Surrogate-model predictions

At the surrogate r2SCAN+rVV10 level, Fm-3m Co2FeAl(100) on P4/mmm NbIr(100) shows a W_sep of 4.99 J/m2. According to surrogate r2SCAN+rVV10, R-3m Y2C(0001) on Pm-3m HoTl(111) has a W_sep of 1.97 J/m2. According to surrogate r2SCAN+rVV10, ZrRu(100)/PdSe2(001) (remark: this method failed a lab check: work of separation) has a W_sep of 3.25 J/m2. At the surrogate r2SCAN+rVV10 level, Sc5Ge3(10-10)/KMgF3(100) (remark: this method failed a lab check: work of separation) shows a W_sep of 0.89 J/m2. At the surrogate r2SCAN+rVV10 level, Pmn21 AgCu2PS4(010) on P63mc MgTe(10-10) shows a W_sep of 0.46 J/m2. According to surrogate r2SCAN+rVV10, Ti3AlC2(0001)/NbSi2(10-10) has a W_sep of 4.15 J/m2. According to surrogate r2SCAN+rVV10, Mo(110)/Hf3Ge(110) has a W_sep of 4.77 J/m2. According to surrogate r2SCAN+rVV10, Ti2O(10-10)/Ta2N(10-10) has a W_sep of 4.6 J/m2.